Predictions of a model fitted to DFT for materials that may not exist (not simulated directly)

According to ML-r²SCAN, Pd₆Ag₃Sb in P2₁/m, #11 has a ħω_p of 3.96 eV.

At the ML-HSE level, K₁₂H₁₉NO₇ in P2₁, #4 shows an estimated energy band gap of 4.68 eV.